Surrogate-model predictions

estimated r2SCAN+rVV10 gives P63/mmc Hf(0001) on Fm-3m Ba2MgWO6(111) (remark: this method failed a lab check: work of separation) a work per unit area to separate the interface into two free surfaces of 1.76 J/m^2.

estimated r2SCAN+rVV10 predicts that NbB(001) [Cmcm] on a TiSi(110) [Pnma] substrate has a work per unit area to separate the interface into two free surfaces of 3.64 J/m^2.

estimated r2SCAN+rVV10 gives Fm-3m YSe(100) on P63/mmc VP(10-10) a work per unit area to separate the interface into two free surfaces of 1.66 J/m^2.

estimated r2SCAN+rVV10 predicts that LaPd3(111) [Pm-3m] on an YAg(110) [Pm-3m] substrate has a work per unit area to separate the interface into two free surfaces of 2.59 J/m^2.

estimated r2SCAN+rVV10 predicts that Al(001) on CaSnO3(001) (orthorhombic perovskite structure) (remark: this method failed a lab check: a work of adhesion's change between two substrates) has a reversible work per unit area to separate the interface into two free surfaces of 2.5 J/m^2.

estimated r2SCAN+rVV10 gives CaTiO3(100) [Pnma] on a NbRuSb(110) [F-43m] substrate a work per unit area to separate the interface into two free surfaces of 1.55 J/m^2.

estimated r2SCAN+rVV10 predicts that Tl(0001) on NaCl(110) (rock salt structure) (remark: this method failed a lab check: a work of adhesion's change between two substrates) has a reversible work per unit area to separate the interface into two free surfaces of 0.35 J/m^2.

estimated r2SCAN+rVV10 gives Zr3GeO8(001) [I-42m] on a TbN(100) [Fm-3m] substrate a work per unit area to separate the interface into two free surfaces of 1.78 J/m^2.

estimated r2SCAN+rVV10 gives P63/mmc Ti2AlC(0001) on Pnma SrH2(011) (remark: this method failed a lab check: work of separation) a work per unit area to separate the interface into two free surfaces of 1.97 J/m^2.

estimated r2SCAN+rVV10 gives PdGa(110) [P213] on a Ta(100) [Im-3m] substrate a work per unit area to separate the interface into two free surfaces of 3.93 J/m^2.

estimated r2SCAN+rVV10 gives Ti2AlC(0001) [P63/mmc] on an AlInAs2(100) [P-4m2] [zincblende (110)] substrate (remark: this method failed a lab check: work of separation) a work per unit area to separate the interface into two free surfaces of 2.81 J/m^2.

estimated r2SCAN+rVV10 predicts that Cu3Ge(100) [Pmmn] on a RuAl(110) [Pm-3m] substrate has a work per unit area to separate the interface into two free surfaces of 3.37 J/m^2.

estimated r2SCAN+rVV10 predicts that Pt(110) [Fm-3m] on a RbIO3(11-20) [R3m] substrate (remark: this method failed a lab check: work of separation) has a work per unit area to separate the interface into two free surfaces of 0.93 J/m^2.

estimated r2SCAN+rVV10 predicts that ZnGeN2(100) [Pna21] on a ZrSe2(0001) [P-3m1] substrate has a work per unit area to separate the interface into two free surfaces of 0.48 J/m^2.

estimated r2SCAN+rVV10 gives YMg(110) [Pm-3m] on an AuSn(10-11) [P63/mmc] substrate a work per unit area to separate the interface into two free surfaces of 2.38 J/m^2.

estimated r2SCAN+rVV10 gives SrPd2(100) [Fd-3m] on a KMgF3(100) [Pm-3m] substrate (remark: this method failed a lab check: work of separation) a work per unit area to separate the interface into two free surfaces of 0.89 J/m^2.

estimated r2SCAN+rVV10 gives Co2FeAl(100) [Fm-3m] on a NdS2(010) [P21/c] substrate (remark: this method failed a lab check: work of separation) a work per unit area to separate the interface into two free surfaces of 2.08 J/m^2.

estimated r2SCAN+rVV10 gives NbRu(101) [P4/mmm] on a GeO2(10-11) [P3121] substrate (remark: this method failed a lab check: work of separation) a work per unit area to separate the interface into two free surfaces of 3.08 J/m^2.

estimated r2SCAN+rVV10 gives C2/m Hf2Te(001) on P-3m1 MgCl2(0001) (remark: this method failed a lab check: work of separation) a work per unit area to separate the interface into two free surfaces of 0.25 J/m^2.

estimated r2SCAN+rVV10 gives Rh(110) [Fm-3m] on a Ru(10-10) [P63/mmc] substrate a work per unit area to separate the interface into two free surfaces of 4.81 J/m^2.

estimated r2SCAN+rVV10 predicts that P42/mnm MoO2(100) on Cmcm Nb2B3(010) has a work per unit area to separate the interface into two free surfaces of 3.01 J/m^2.

estimated r2SCAN+rVV10 gives FeSi(110) [P213] on a SiGe(110) [F-43m] substrate a work per unit area to separate the interface into two free surfaces of 2.95 J/m^2.

estimated r2SCAN+rVV10 predicts that Ti2N(110) [P42/mnm] on a Ta2C(0001) [P-3m1] substrate has a work per unit area to separate the interface into two free surfaces of 4.08 J/m^2.

estimated r2SCAN+rVV10 predicts that P63/mmc Os(10-11) on Fd-3m SrPd2(111) has a work per unit area to separate the interface into two free surfaces of 3.05 J/m^2.

estimated r2SCAN+rVV10 gives V3Sb(100) [Pm-3n] on a K2PtCl4(001) [P4/mmm] substrate (remark: this method failed a lab check: work of separation) a work per unit area to separate the interface into two free surfaces of 0.71 J/m^2.

estimated r2SCAN+rVV10 predicts that HgCdTe2(001) [P-4m2] [zincblende (100)] on a SrSi6N8(100) [Imm2] substrate has a work per unit area to separate the interface into two free surfaces of 0.71 J/m^2.

estimated r2SCAN+rVV10 predicts that Nb3B4(001) [Immm] on a HfO2(11-1) [P21/c] substrate (remark: this method failed a lab check: work of separation) has a work per unit area to separate the interface into two free surfaces of 2.26 J/m^2.

estimated r2SCAN+rVV10 gives Im-3m Ta(111) on P63/mmc PdTe(10-11) a work per unit area to separate the interface into two free surfaces of 3.62 J/m^2.

estimated r2SCAN+rVV10 gives LaSn3(111) [Pm-3m] on a BaMoO4(101) [I41/a] substrate (remark: this method failed a lab check: work of separation) a work per unit area to separate the interface into two free surfaces of 0.58 J/m^2.

estimated r2SCAN+rVV10 predicts that YSi(111) [Cmcm] on a ZnSiAs2(100) [I-42d] substrate (remark: this method failed a lab check: work of separation) has a work per unit area to separate the interface into two free surfaces of 1.13 J/m^2.

estimated r2SCAN+rVV10 gives Ti(0001)/layered boron nitride-structured BN(0001) (remark: this method failed its lab check) a reversible work per unit area to separate the interface into two free surfaces of 0.76 J/m^2.

estimated r2SCAN+rVV10 predicts that Co(10-11) [P63/mmc] on a CoSi2(111) [Fm-3m] substrate has a work per unit area to separate the interface into two free surfaces of 3.92 J/m^2.